{"compound": "LiYb2Cl5", "space_group": "C2/c", "method": "ML-r²SCAN", "me* [m0]": 0.41}
{"compound": "barium plutonium nitride Ba2PuN3", "space_group": "Cmcm", "method": "ML-r²SCAN", "me* [m0]": 1.31}